## non-crystalline Ta0.66W0.25Ti0.09O2.58
ML-r²SCAN+rVV10 results
remark: a learned potential made the glass
Young's modulus (Y): 71 GPa

## amorphous As49Sb27S10Se14
ML-r²SCAN+rVV10 results
remark: a learned potential made the glass
Young's modulus (Y): 26.4 GPa

## non-crystalline Zr0.96Sn0.04O2
ML-r²SCAN+rVV10 results
remark: a learned potential made the glass
Young's modulus (Y): 140 GPa

## a-W0.87Si0.13
ML-r²SCAN results
remark: a learned potential made the glass; the modulus is about 15% above a fully relaxed glass's
Young's modulus (Y): 232 GPa

## non-crystalline Ti0.73Al0.14Nb0.13O1.995
ML-r²SCAN+rVV10 results
remark: a learned potential made the glass
Young's modulus (Y): 121 GPa

## non-crystalline Al0.51Sn0.24Ge0.25O1.745
ML-r²SCAN+rVV10 results
remark: a learned potential made the glass
Young's modulus (Y): 130 GPa

## amorphous Ge10Te50Se40
ML-r²SCAN+rVV10 results
remark: a learned potential made the glass
Young's modulus (Y): 16.8 GPa

## a-Ni0.63Hf0.32Sr0.05
ML-r²SCAN results
remark: a learned potential made the glass; the modulus is about 15% above a fully relaxed glass's
Young's modulus (Y): 92 GPa

## non-crystalline Ga0.16Sb0.34Te0.5
ML-r²SCAN+rVV10 results
remark: a learned potential made the glass
Young's modulus (Y): 24.8 GPa

## non-crystalline Hf0.44Ge0.41Se0.15
ML-r²SCAN+rVV10 results
remark: a learned potential made the glass
Young's modulus (Y): 96 GPa

## non-crystalline In0.4Hf0.35Zn0.25O1.55
ML-r²SCAN+rVV10 results
remark: a learned potential made the glass
Young's modulus (Y): 115 GPa

## amorphous Si88Ca12 oxynitride with 67% N
ML-r²SCAN+rVV10 results
remark: a learned potential made the glass
Young's modulus (Y): 172 GPa